Estimated by a model fitted to DFT

zinc-blende GaP, Mg_Ga-Si_P pair by surrogate HSE06 → association energy for Mg_Ga⁻ + Si_P⁻ + 2 h⁺ ⇌ (Mg_Ga-Si_P)⁰ (energy cost of separating the pair) 0.1 eV
baddeleyite (ZrO₂), Mg_Zr-Cuᵢ pair by surrogate HSE06 (remark: shallow levels aren't counted) → double donor level (2+/+) above Ev 0.67 eV
ordered Hf₀.₅Zr₀.₅O₂ (Pc), W_Hf-Mnᵢ pair, an ordered alloy by ML-HSE06 → association energy for n-type limit, EF = Ec (energy cost of separating the pair) 0.47 eV
bixbyite In2O3 (Ia-3), Be on In's site next to interstitial F by ML-estimated HSE06 (remark: shallow levels aren't counted) → double acceptor level (-/2-) above Ev 1.95 eV
ferroelectric orthorhombic HfO₂, Se_O-Ta_Hf pair by surrogate HSE06 → association energy for Se_O⁰ + Ta_Hf⁴⁻ ⇌ (Se_O-Ta_Hf)⁴⁻ (energy cost of separating the pair) 1.06 eV
hexagonal La₂O₃, Ge_La-In_La pair by ML-estimated HSE06 → association energy for n-type limit, EF = Ec (energy cost of separating the pair) -0.15 eV
zinc-blende InP (F-43m), B_In-Cᵢ pair by ML-predicted HSE06 (remark: shallow levels aren't counted) → donor level (+/0) above Ev 0.77 eV
wurtzite AlN (P63mc), Cl on N's site next to Fe on Al's site by ML-predicted HSE06 (remark: shallow levels aren't counted) → acceptor level (0/-) above Ev 5.27 eV
β-Ga2O3 (C2/m), N on O's site next to interstitial F by estimated HSE06 → association energy for N_O²⁺ + Fᵢ⁰ ⇌ (N_O-Fᵢ)²⁺ (energy cost of separating the pair) 1.63 eV
CaF2 (Fm-3m), Ga migration by the interstitial mechanism, fluorite-type, charge +3 by ML-estimated r2SCAN → migration barrier 1.93 eV
rutile GeO₂, S_O-Sc_Ge pair by estimated HSE06 → association energy for S_O⁴⁺ + Sc_Ge⁻ ⇌ (S_O-Sc_Ge)³⁺ (energy cost of separating the pair) 2.26 eV
zinc-blende SiC, S_C-Zn_Si pair by ML-predicted HSE06 → association energy for S_C²⁺ + Zn_Si²⁻ ⇌ (S_C-Zn_Si)⁰ (energy cost of separating the pair) 2.67 eV
wurtzite ZnO, Hf_Zn-Clᵢ pair by ML-estimated HSE06 → association energy for Hf_Zn²⁺ + Clᵢ⁺ + e⁻ ⇌ (Hf_Zn-Clᵢ)²⁺ (energy cost of separating the pair) -0.74 eV
α-Al₂O₃, Fe_Al-Hf_Al pair by surrogate HSE06 → association energy for Fe_Al⁺ + Hf_Al⁺ ⇌ (Fe_Al-Hf_Al)²⁺ (energy cost of separating the pair) -0.22 eV
anatase TiO2 (I41/amd), Na on Ti's site next to Nb on Ti's site by ML-predicted HSE06 (remark: shallow levels aren't counted) → double donor level (2+/+) above Ev 0.96 eV
ZnSe (F-43m), interstitial chromium diffusion, zinc-blende, 2+ charge state by ML-estimated HSE06 → migration barrier 0.72 eV